Approximate values: calculated results with some random noise added.

Property: segregation energy (from the interior of Si0.5Ge0.5); system: interstitial O at the Si₀.₅Ge₀.₅/Si(110) interface (1.19×10¹⁴ per cm²) (remark: the alloy is an ordered stand-in); approximate DFT (r2SCAN) value: 0.03 eV.
The binding energy (positive if they attract) (between neutral defects) obtained with approximate hybrid DFT (HSE06) for a vacancy–Al defect pair (V_O–Al_Si) in α-quartz SiO₂ (No. 154) is about 2.7 eV.
Estimated unrelaxed work of separation for a film of crystalline TiYC₂ on a-ZrO₂ (remark: a learned potential made the glass) (approximate DFT (r2SCAN)): 3.7 J/m².
The approximate hybrid DFT (HSE06) transition level above valence band (-1/-2) for a vacancy–Ge defect pair (V_Ga–Ge_Ga) in wurtzite GaN (No. 186) is 1.92 eV.
Approximate DFT (r2SCAN) segregation energy at the deepest site for vanadium in Ag at 600 K: -0.12 eV.
For a F–Si defect pair (Fᵢ–Si_In) in c-In₂O₃ (remark: the host may rearrange around Si_In–F_i(+1); Si_In–F_i(0) is lower with its parts further apart; Si_In–F_i can rearrange into a lower defect), the approximate hybrid DFT (HSE06) transition level below conduction band (+1/0) is about 1.4 eV.
The table lists the approximate DFT (r2SCAN) solute-vacancy binding energy (positive if they attract) for vacancy-mediated Ti diffusion on the Nb sublattice in bcc Nb (No. 229) as about 0.13 eV.
Note on Sn on Hf's site next to interstitial Cu in monoclinic HfO2 (P21/c): transition level above valence band (+2/+1) with approximate PBE0 is 2.77 eV.
Approximate PBE0 | a Sr–Mg defect pair (Sr_Hf–Mg_Hf) in baddeleyite-type HfO₂ (remark: the host may rearrange around Mg_Hf–Sr_Hf(-2); Mg_Hf–Sr_Hf(-4) may not be converged) | transition level above valence band (-2/-4) | about 2.84 eV
The binding energy (positive if they attract) (between neutral defects) obtained with approximate hybrid DFT (HSE06) for a B–B defect pair (B_N–B_N) in h-BN is 3.5 eV.
Approximate HSE06 + spin-orbit coupling predicts the electron barrier from the first layer into the second for the junction between In₀.₀₆₂₅Al₀.₁₂₅Ga₀.₈₁₂₅N and In₀.₁₂₅Al₀.₅₆₂₅Ga₀.₃₁₂₅N, (0001) orientation, at the in-plane lattice constant of GaN to be 0.09 eV.
The predicted binding energy (positive if they attract) (between neutral defects) for a Ta–O defect pair (Ta_W–O_Se) in 2H-WSe₂ (No. 194), using approximate hybrid DFT (HSE06), is 0.56 eV.
For the InAs/GaSb(001) heterojunction with an interfacial P_Sb defect (1.33×10¹⁴ per cm²), the approximate DFT (r2SCAN) shift of the band offsets (InAs less GaSb) is about 0.03 eV.
